ML estimates for possibly hypothetical materials (not first-principles results):

When CsRh$_{3}$(SeO$_{3}$)$_{2}$F$_{6}$ in P$\bar{3}$m1 is calculated with ML-DFT-r2SCAN, the average electron effective mass is 2.54 m₀.
We ran ML-r2SCAN+U on AgNi$_{2}$SbO$_{6}$ in R3 and found that its average electron effective mass is 3.0 m₀.
When PbPd(NbO$_{4}$)$_{2}$ in C2/m is calculated with ML-DFT-r2SCAN, the average electron effective mass is 1.45 m₀.
We ran ML-DFT-r2SCAN on Rb$_{2}$LiEu$_{3}$F$_{12}$ in R$\bar{3}$m and found that its average electron effective mass is 34 m₀.
When C$_{7}$H$_{7}$N$_{3}$O$_{2}$S in P$\bar{1}$ is calculated with ML-r2SCAN+rVV10, the average electron effective mass is 5.8 m₀.
We ran ML-r2SCAN+rVV10 on K$_{2}$Si$_{7}$As$_{6}$ in C2/m and found that its average electron effective mass is 0.49 m₀.
When Bi$_{3}$TeSe$_{2}$I$_{3}$ in R$\bar{3}$ is calculated with ML-r2SCAN+rVV10, the average electron effective mass is 0.30 m₀.
We ran ML-DFT-r2SCAN on Cs$_{2}$HgCdF$_{6}$ in Fm$\bar{3}$m and found that its average electron effective mass is 0.44 m₀.
We ran ML-DFT-r2SCAN on MnRhTaO6 in P42nm and found that its average electron effective mass is 1.21 m₀.
We ran ML-r2SCAN+U on SrNiGeO$_{6}$ in C2/c and found that its average electron effective mass is 5.2 m₀.
We ran ML-r2SCAN+rVV10 on C4H7CdClN2OS2 in P21/c and found that its average electron effective mass is 3.4 m₀.
When Li$_{3}$Zn$_{2}$Be$_{2}$Al$_{3}$S$_{10}$ in I$\bar{4}$2d is calculated with ML-DFT-r2SCAN, the average electron effective mass is 0.48 m₀.
When Sr$_{2}$CuO$_{2}$I$_{2}$ in I4/mmm is calculated with ML-r2SCAN+rVV10, the average electron effective mass is 1.08 m₀.
We ran ML-r2SCAN+rVV10 on KCrSbS4 in Pc and found that its average electron effective mass is 1.31 m₀.
When Na$_{2}$Sc$_{2}$HfS$_{6}$ in C2/m is calculated with ML-r2SCAN+rVV10, the average electron effective mass is 0.77 m₀.
When CsKMg$_{2}$I$_{6}$ in P4/mmm is calculated with ML-DFT-r2SCAN, the average electron effective mass is 0.30 m₀.